{"formula": "Cl16Ni8Se3TeTl8", "sg": "I4/m, No. 87", "xc": "ML-r2SCAN+rVV10", "ab-plane effective electron mass [m₀]": 3.2}
{"formula": "BrGeLaMg", "sg": "R-3m, No. 166", "xc": "ML-r2SCAN+rVV10", "ab-plane effective electron mass [m₀]": 0.46}
{"formula": "InO8RbW2", "sg": "P-3m1, No. 164", "xc": "ML-r2SCAN meta-GGA", "ab-plane effective electron mass [m₀]": 3.6}
{"formula": "Ba3LaInPo6", "sg": "R-3c", "xc": "ML-r2SCAN+rVV10", "ab-plane effective electron mass [m₀]": 0.40}
{"formula": "LuGa(YO3)2", "sg": "R-3", "xc": "ML-r2SCAN meta-GGA", "ab-plane effective electron mass [m₀]": 0.57}
{"formula": "ordered Cs1.5K0.5AgH3", "sg": "P-3m1, No. 164", "xc": "ML-r2SCAN+rVV10", "ab-plane effective electron mass [m₀]": 0.81}
{"formula": "Cs3ZnH5", "sg": "I4/mcm", "xc": "ML-r2SCAN meta-GGA", "ab-plane effective electron mass [m₀]": 1.07}
{"formula": "Co3Lu8MnO16", "sg": "P4122, No. 91", "xc": "ML-r2SCAN+U", "ab-plane effective electron mass [m₀]": 2.42}
{"formula": "ordered Mg0.5Cd0.5SiAs2", "sg": "I-4, No. 82", "xc": "ML-r2SCAN+rVV10", "ab-plane effective electron mass [m₀]": 0.267}
{"formula": "strontium orthotellurate", "sg": "R-3, No. 148", "xc": "ML-r2SCAN meta-GGA", "ab-plane effective electron mass [m₀]": 0.51}
{"formula": "ordered Mg2Zr0.4Ti0.6O4", "sg": "P4322, No. 95", "xc": "ML-r2SCAN+U", "ab-plane effective electron mass [m₀]": 7.4}
{"formula": "calcium hexafluoroplumbate", "sg": "R-3, No. 148", "xc": "ML-r2SCAN meta-GGA", "ab-plane effective electron mass [m₀]": 1.14}
{"formula": "Ce4S10Y", "sg": "I4/m, No. 87", "xc": "ML-r2SCAN meta-GGA", "ab-plane effective electron mass [m₀]": 33}
{"formula": "Br6HfRb2", "sg": "R-3, No. 148", "xc": "ML-r2SCAN+rVV10", "ab-plane effective electron mass [m₀]": 2.11}
{"formula": "Na4Sc3PuS8", "sg": "R-3m", "xc": "ML-r2SCAN meta-GGA", "ab-plane effective electron mass [m₀]": 2.74}
{"formula": "terbium tantalate", "sg": "I41/amd, No. 141", "xc": "ML-r2SCAN meta-GGA", "ab-plane effective electron mass [m₀]": 0.93}
{"formula": "Ag3K2RbTe2", "sg": "R-3m, No. 166", "xc": "ML-r2SCAN+rVV10", "ab-plane effective electron mass [m₀]": 0.257}
{"formula": "F2O2Se", "sg": "P4/mmm, No. 123", "xc": "ML-r2SCAN+rVV10", "ab-plane effective electron mass [m₀]": 0.67}
{"formula": "H4I2TeTl2", "sg": "R-3, No. 148", "xc": "ML-r2SCAN+rVV10", "ab-plane effective electron mass [m₀]": 0.52}
{"formula": "CdO3Sb", "sg": "R-3, No. 148", "xc": "ML-r2SCAN meta-GGA", "ab-plane effective electron mass [m₀]": 0.33}
{"formula": "RbLaTeS", "sg": "R3m", "xc": "ML-r2SCAN+rVV10", "ab-plane effective electron mass [m₀]": 0.63}
{"formula": "FrReF8", "sg": "P4/nmm", "xc": "ML-r2SCAN meta-GGA", "ab-plane effective electron mass [m₀]": 18.3}
{"formula": "Br2Cl4TeTl2", "sg": "I4/m, No. 87", "xc": "ML-r2SCAN+rVV10", "ab-plane effective electron mass [m₀]": 0.96}
{"formula": "O6Ra2ScW", "sg": "R-3m, No. 166", "xc": "ML-r2SCAN+U", "ab-plane effective electron mass [m₀]": 1.33}